Task: estimate the ML-r2SCAN meta-GGA result for NiSn2Rh in C2, No. 5.
Answer: B/G 2.47

Q: What does ML-r2SCAN meta-GGA give for Ir2PtRh9 in P1, No. 1?
A: The B/G is 1.86.

Task: estimate the ML-r2SCAN meta-GGA result for La2Au4ZnSn in P-3m1, No. 164.
Answer: B/G 4.22

Q: What does ML-r2SCAN meta-GGA give for Ru2PtAl3 in P4/mmm, No. 123?
A: The B/G is 1.86.

Q: What does ML-r2SCAN meta-GGA give for Ba5Zn5Ga in P-6m2?
A: The B/G is 2.05.

Task: estimate the ML-r2SCAN meta-GGA result for Pd3Cr2Ga4 in C2/m, No. 12.
Answer: B/G 2.74

Task: estimate the ML-r2SCAN meta-GGA result for MgZr6O8 in Fm-3m, No. 225.
Answer: B/G 1.96

Task: estimate the ML-r2SCAN meta-GGA result for Zr2CuPtIn2 in P3m1.
Answer: B/G 2.09

Q: What does ML-r2SCAN meta-GGA give for Co6Zn2CPd in C2/m, No. 12?
A: The B/G is 2.41.

Q: What does ML-r2SCAN+rVV10 give for RbSr2Br5 in I4/mcm, No. 140?
A: The B/G is 1.71.

Q: What does ML-r2SCAN meta-GGA give for BaTi(AsO4)2 in C2/m, No. 12?
A: The B/G is 1.48.

Q: What does ML-r2SCAN meta-GGA give for Sr2Ca2Ti5ZnN10 in C2/c?
A: The B/G is 2.01.

Task: estimate the ML-r2SCAN meta-GGA result for BaSi3 in P63/mmc, No. 194.
Answer: B/G 1.79

Q: What does ML-r2SCAN+rVV10 give for Mn2ZrSe4 in C2/m?
A: The B/G is 2.09.

Q: What does ML-r2SCAN meta-GGA give for TaScIrAl in F-43m?
A: The B/G is 2.44.

Q: What does ML-r2SCAN meta-GGA give for Ca2LaAl9 in R-3m, No. 166?
A: The B/G is 1.71.

Task: estimate the ML-r2SCAN meta-GGA result for BaCaSi2 in Amm2.
Answer: B/G 1.47

Q: What does ML-r2SCAN meta-GGA give for Ni3IrIn4 in I4/mmm?
A: The B/G is 3.22.

Task: estimate the ML-r2SCAN meta-GGA result for Ba3Zn3Fe2Co4Ni2Pt in C2/m, No. 12.
Answer: B/G 2.79

Task: estimate the ML-r2SCAN meta-GGA result for Mg2SnAuS in R3c, No. 161.
Answer: B/G 2.64

Q: What does ML-r2SCAN meta-GGA give for Ta4WRh in P4/mmm?
A: The B/G is 3.11.

Task: estimate the ML-r2SCAN meta-GGA result for BaMgAu4Y2 in R-3m, No. 166.
Answer: B/G 3.20

Task: estimate the ML-r2SCAN meta-GGA result for Mg8Pd2Zn in C2/m, No. 12.
Answer: B/G 2.10

Q: What does ML-r2SCAN+rVV10 give for Ge10H18O4Pb in P-1?
A: The B/G is 1.78.

Q: What does ML-r2SCAN meta-GGA give for Co3VIn3S in R3m, No. 160?
A: The B/G is 2.04.

Q: What does ML-r2SCAN meta-GGA give for Sr2Pd3AuZn4 in P-4m2?
A: The B/G is 4.49.

Q: What does ML-r2SCAN meta-GGA give for Y2In2O in R-3m, No. 166?
A: The B/G is 2.44.

Q: What does ML-r2SCAN meta-GGA give for Ca5Si4Bi5PdRh in P-6m2?
A: The B/G is 2.54.

Task: estimate the ML-r2SCAN meta-GGA result for TbTi6Si2Hg4As2 in Amm2, No. 38.
Answer: B/G 2.03

Q: What does ML-r2SCAN meta-GGA give for Hf7Mg2InHg4N5 in R-3m, No. 166?
A: The B/G is 1.98.

Q: What does ML-r2SCAN meta-GGA give for Y5AlGe3B2 in Imm2, No. 44?
A: The B/G is 1.36.

Task: estimate the ML-r2SCAN+rVV10 result for (Si8H14N2)Br2 in P-1, No. 2.
Answer: B/G 2.02